A machine-learned model estimated all of the following values to approximate the stated functional; they are not calculations or measurements. Some random noise has been added.

ML-HSE06 predicts the binding energy for the N-on-Si substitution next to a single Hf interstitial in Si (remark: all defects neutral) to be 2.65 eV.
If you need the pair binding energy (neutral charge states, negative if unbound) for Ge (Fd-3m) containing an extra Ni atom between lattice sites and the Y_Ge substitutional defect as nearest neighbours, ML-HSE06 gives about 2.0 eV.
ML-r2SCAN solute segregation energy (energy with the dopant at its preferred interface site less that with it in the semiconductor) for a substitutional B atom at an interface site in the amorphous Y2Zr2O7/Si3Ge(001) stack (remark: an idealized interface; a learned potential made the glass): -0.3 eV.
The relaxed separation work for Ag(001) on ZnO(10-10) (wurtzite structure) with 7.0 atoms/nm² of Mg where the two meet (remark: this method failed a lab check: a work of adhesion's change between two substrates), according to ML-r2SCAN+rVV10, is 2.4 J/m2.
[ML-HSE06] The pairwise binding energy for an extra S atom between lattice sites with substitutional Ca as its nearest neighbour in Si (Fd-3m) (remark: all defects neutral) is 2.6 eV.
The ML-r2SCAN prediction for the interface segregation energy (referenced to the dopant inside the semiconductor, negative if the best interface site attracts it) of substitutional Ga placed at the amorphous La0.6Sc0.4O1.5-on-SiGe(001) interface (remark: an idealized interface; a learned potential made the glass) is 0.0 eV.
Going by ML-HSE06, the binding energy (separated minus paired, all defects neutral) for a complex of the Au_i defect and substitutional S on the Si site at nearest-neighbour separation in SiGe, ordered as zinc blende (the real alloy is random) should be 1.5 eV.
ML-r2SCAN+rVV10 | the W(110)/Fe2P-type Pd2Si(11-21) junction incorporating 3.8e14 P atoms per square centimetre (remark: this method has passed no lab check, and failed one on pairs that react) | work of separation after relaxation | 2.56 J/m²
At the ML-r2SCAN+rVV10 level, the relaxed work of separation (impurity left on the energetically preferred surface) for MoSi2(101) (molybdenum disilicide structure) coated with Tl(0001), with 13.8 B atoms per square nanometre at the boundary (remark: this method has passed no lab check, and failed one on pairs that react) is 0.9 J/m².
The predicted neutral-pair binding energy (positive when the pair is more stable than its separate neutral parts) for the first-neighbour pair formed by a vacant Te site and a single Te vacancy in monolayer MoTe2, using ML-HSE06, is 0.9 eV.
The ML-HSE06 number for the total cluster binding energy of a cluster of one In and three Al substituted next to a vacancy in Ge (remark: all defects neutral) is 2.7 eV.
For an overlayer of Tl(0001) on NbB(111) (CrB structure) with a sheet density of 4.9e14 N atoms per cm² at the buried interface (remark: this method has passed no lab check, and failed one on pairs that react), the ML-r2SCAN+rVV10 relaxed interfacial work of separation is about 1.16 J/m².
The neutral-pair binding energy (positive when the pair is more stable than its separate neutral parts) for Pd at an interstitial site taken up by a vacant Si site in 3C-SiC, according to ML-HSE06, is 8.04 eV.
At the ML-r2SCAN level, the relaxed adhesion energy (work per area to split the interface, minimized over which surface keeps the impurity) for Al3Sc(111) on TiSi(001) (FeB structure) with 13.5 atoms of H per square nanometre between them (remark: not checked against measurements) is 1.2 J/m2.
ML-HSE06 pair binding energy for the Br-on-P substitution directly beside Si on the P sublattice in zinc-blende GaP (remark: all defects neutral): 2.1 eV.
Checked the ML-HSE06 defect binding energy (pair and separate parts all uncharged, positive means bound) for monolayer WSe2 with the W adatom sitting right next to an added Li atom on top of the layer and got 1.5 eV.
Based on ML-HSE06, the defect binding energy (pair and separate parts all uncharged, positive means bound) for a defect pair in SiGe, ordered as zinc blende (the real alloy is random) with an interstitial Pt atom next to one Zr atom in place of a host Ge atom is estimated at 2.74 eV.
